Neural-network predictions for known or invented materials (not calculations)

When intermetallic V6Mn5Co [Immm] is calculated with ML-r2SCAN, the plasma frequency is 4.07 eV.